Estimates for ideal, clean interfaces

According to ML-predicted r2SCAN+rVV10, CoGe(100) (C2/m) on InBO3(10-14) (R-3c) (remark: this method failed a lab check: work of separation) has an interface separation energy of 0.9 J/m². According to ML-predicted r2SCAN+rVV10, TbHg(111) (Pm-3m) on K3As(0001) (P6_3/mmc) (remark: this method failed a lab check: work of separation) has an interface separation energy of 1 J/m². At the ML-predicted r2SCAN+rVV10 level, TiAl(001) (P4/mmm) on Ta(110) (Im-3m) shows an interface separation energy of 5.1 J/m². At the ML-predicted r2SCAN+rVV10 level, Ca(100) (Fm-3m) on Co2Al9(001) (P2_1/c) shows an interface separation energy of 1.9 J/m². At the ML-predicted r2SCAN+rVV10 level, MoP(0001) (P-6m2) on InAs(100) (F-43m) (remark: this method failed a lab check: work of separation) shows an interface separation energy of 3.5 J/m². According to ML-predicted r2SCAN+rVV10, Pm-3m LaZn(110) on Im-3m Fe(110) has an interface separation energy of 3.1 J/m². According to ML-predicted r2SCAN+rVV10, NdSe(100) (Fm-3m) on BiCuS2(001) (Pnma) (remark: this method failed a lab check: work of separation) has an interface separation energy of 1.4 J/m². At the ML-predicted r2SCAN+rVV10 level, HfZrO4(001) (P-1) [baddeleyite (001)] on NaN3(01-12) (R-3m) shows an interface separation energy of 0.8 J/m².